Within ML-r2SCAN+U, the thallium magnesium fluoride Tl2MgF4 in I4/mmm, #139 is found to have an electron mass (along c) of 1.59 m_e.

Within ML-DFT (r2SCAN), the sodium actinium gold oxide NaAc4AuO8 in Cmmm, #65 is found to have an electron mass (along c) of 0.90 m_e.

the praseodymium iridium hydride PrIrH6 in R-3m, #166 was studied in ML-DFT (r2SCAN), where its electron mass (along c) equals 0.60 m_e.

Within ML-DFT (r2SCAN), Ba5Er8Cd4O21 in I4/m is found to have an electron mass (along c) of 0.61 m_e.

Rb2Cd2(SO4)3 in P212121, #19 was studied in ML-DFT (r2SCAN), where its electron mass (along c) equals 0.55 m_e.

Ta4CrGa2Fe3O20 in Cmmm was studied in ML-r2SCAN+U, where its electron mass (along c) equals 4.6 m_e.

Within ML-DFT (r2SCAN), RaLa2Mn2V4S13 in I4/mcm, #140 is found to have an electron mass (along c) of 3.1 m_e.

Within ML-r2SCAN+U+rVV10, Na2CeNpCl8 in P-1 is found to have an electron mass (along c) of 19.4 m_e.

Within ML-DFT (r2SCAN), the strontium manganese plutonium oxide SrMnPuO6 in P-31c, #163 is found to have an electron mass (along c) of 35 m_e.

Within ML-DFT (r2SCAN), K3Zn(PO3)Br4 in Pnma, #62 is found to have an electron mass (along c) of 0.49 m_e.

Within ML-DFT (r2SCAN), Sr2La12BeSi6Po3O39 in P312, #149 is found to have an electron mass (along c) of 2.22 m_e.

the potassium rubidium rhodium iodide KRb2Rh2I9 in P21, #4 was studied in ML-DFT (r2SCAN), where its electron mass (along c) equals 1.28 m_e.

Within ML-r2SCAN+rVV10, Sr3Bi2Se6 in R-3m is found to have an electron mass (along c) of 1.61 m_e.

Within ML-DFT (r2SCAN), Na2GeMo3O12 in C2/c, #15 is found to have an electron mass (along c) of 4.4 m_e.

Within ML-DFT (r2SCAN), BiNb7O19 in P-6c2 is found to have an electron mass (along c) of 2.08 m_e.

BaSnTe2 in R-3m was studied in ML-r2SCAN+rVV10, where its electron mass (along c) equals 0.85 m_e.